Estimated by a model fitted to DFT

formula  space group  case  method  result
ZnTe  F-43m  vacancy-mediated Ti_Zn (V_Zn partner), q = 0, zinc-blende  ML-r2SCAN  migration enthalpy 1.4 eV
Si  Fd-3m  vacancy-mediated Ca_Si (V_Si partner) carrying total charge 0, diamond-cubic  ML-r2SCAN  activation energy for migration 2.17 eV